A fitted model's guesses (not calculations):

compound & space group & functional & imaginary part of the dielectric function at 633 nm \\
\hline
Mo-Co compound MoCo2 & #85 & ML-r2SCAN meta-GGA & 36 \\
Ba2Zn4Al3Ge & P-4m2 & ML-r2SCAN meta-GGA & 19 \\
In-Zn compound InZn3 & #225 & ML-r2SCAN meta-GGA & 15 \\
yttrium zirconium boride (YZr2B6) & #191 & ML-r2SCAN meta-GGA & 15 \\
Ce-Ni-Al compound CeNiAl & #189 & ML-r2SCAN meta-GGA & 24 \\
Ca-Ir compound CaIr12 & #225 & ML-r2SCAN meta-GGA & 35 \\
BaLi2Cu5PdPt7 & #216 & ML-r2SCAN meta-GGA & 21 \\
Sm-Mg-K compound SmMgK & #194 & ML-r2SCAN meta-GGA & 10 \\
La-Pt compound LaPt2 & #141 & ML-r2SCAN meta-GGA & 22 \\
platinum cadmium aluminum silicide (Pt5Cd2AlSi7) & #35 & ML-r2SCAN meta-GGA & 13 \\
sodium gadolinium sulfide (NaGd4S5) & #166 & ML-r2SCAN meta-GGA & 4 \\
scandium molybdenum germanide (ScMo2Ge) & #123 & ML-r2SCAN meta-GGA & 26 \\